Predictions of a model fitted to DFT for real and hypothetical materials

We ran ML-r2SCAN on monoclinic Ba₂Cl₄O₃W in Cc and found that its highest thickness coupling coefficient k_t² is 3.37 %. When Nowotny–Juza lithium zinc phosphide is calculated with ML-r2SCAN, the highest thickness coupling coefficient k_t² is 2.72 %. We ran ML-r2SCAN+U on rhombohedral AlBIn₆O₁₂ in R3 and found that its highest thickness coupling coefficient k_t² is 2.48 %. We ran ML-r2SCAN+U and HSE06 on CrHfNbO6 in P42nm and found that its highest thickness coupling coefficient k_t² is 0.34 %. We ran ML-r2SCAN+U and HSE06 on CuCoV2O7 in P1 and found that its highest thickness coupling coefficient k_t² is 1.37 %. We ran ML-r2SCAN on orthorhombic Ag₂CdGeS₄ in Pna2₁ and found that its highest thickness coupling coefficient k_t² is 2.08 %. We ran ML-r2SCAN and HSE06 on Cs12Mn2Au2S11 in P63mc and found that its highest thickness coupling coefficient k_t² is 1.04 %. We ran ML-r2SCAN and HSE06 on trigonal barium iridium uranium oxide BaIrUO₆ in P312 and found that its highest thickness coupling coefficient k_t² is 0.31 %. When monoclinic AuCsI₄O₁₂ in C2 is calculated with ML-r2SCAN, the highest thickness coupling coefficient k_t² is 9.19 %. We ran ML-r2SCAN on monoclinic scandium vanadium oxide ScV₃O₉ in Cc and found that its highest thickness coupling coefficient k_t² is 0.92 %. When chalcopyrite-type BeP₂Si is calculated with ML-r2SCAN, the highest thickness coupling coefficient k_t² is 0.15 %. We ran ML-r2SCAN+U and HSE06 on monoclinic molybdenum lead tungsten oxide MoPb₃WO₈ in C2 and found that its highest thickness coupling coefficient k_t² is 9.53 %. We ran ML-r2SCAN on monoclinic silver tin bromide Ag₃SnBr₇ in Cm and found that its highest thickness coupling coefficient k_t² is 2.06 %. When cubic indium aluminum antimonide In₇AlSb₈ in F4̄3m is calculated with ML-r2SCAN+rVV10 and r2SCAN, the highest thickness coupling coefficient k_t² is 0.12 %. When orthorhombic calcium cadmium chromium nitride CaCd₂CrN₄ in Pmn2₁ is calculated with ML-r2SCAN, the highest thickness coupling coefficient k_t² is 4.34 %. When trigonal Mo₂S₃Te in P3m1 is calculated with ML-r2SCAN+rVV10 and r2SCAN, the highest thickness coupling coefficient k_t² is 0.44 %. We ran ML-r2SCAN+rVV10 and r2SCAN on tetragonal sodium indium mercury telluride NaIn₇Hg₃Te₁₄ in I4̄ and found that its highest thickness coupling coefficient k_t² is 0.60 %. When tetragonal mercury gallium telluride in I4̄ is calculated with ML-r2SCAN+rVV10 and r2SCAN, the highest thickness coupling coefficient k_t² is 0.42 %. When B(HCO2)3 in R3m is calculated with ML-r2SCAN, the highest thickness coupling coefficient k_t² is 5.63 %. We ran ML-r2SCAN on orthorhombic calcium pyrotantalate in Cmc2₁ and found that its highest thickness coupling coefficient k_t² is 3.73 %. When Cd2Ag6SnHgGe2Se12 in Pmn21 is calculated with ML-r2SCAN, the highest thickness coupling coefficient k_t² is 1.08 %. We ran ML-r2SCAN on hexagonal lanthanum phosphate and found that its highest thickness coupling coefficient k_t² is 0.00 %. We ran ML-r2SCAN on tetragonal Be₂SSe in I4̄2d and found that its highest thickness coupling coefficient k_t² is 0.73 %. When trigonal F₆RbSbV in P3 is calculated with ML-r2SCAN+U+rVV10 and HSE06, the highest thickness coupling coefficient k_t² is 19.81 %. We ran ML-r2SCAN+U and HSE06 on trigonal strontium copper iron fluoride SrCuFeF₆ in P3 and found that its highest thickness coupling coefficient k_t² is 2.56 %. We ran ML-r2SCAN on orthorhombic bismuth zirconium selenide Bi₂ZrSe₅ in Cmc2₁ and found that its highest thickness coupling coefficient k_t² is 3.10 %. We ran ML-r2SCAN on monoclinic rubidium tin fluoride Rb₃SnF₇ in Cm and found that its highest thickness coupling coefficient k_t² is 0.99 %. We ran ML-r2SCAN on tetragonal germanium ditelluride in I4̄2d and found that its highest thickness coupling coefficient k_t² is 0.07 %. When tetragonal zinc gallium telluride in I4̄ is calculated with ML-r2SCAN+rVV10 and r2SCAN, the highest thickness coupling coefficient k_t² is 0.12 %. We ran ML-r2SCAN on Sm2O3 in P3121 and found that its highest thickness coupling coefficient k_t² is 0.30 %. When cubic barium zinc gallium oxide BaZnGa₂O₅ in P2₁3 is calculated with ML-r2SCAN, the highest thickness coupling coefficient k_t² is 1.14 %.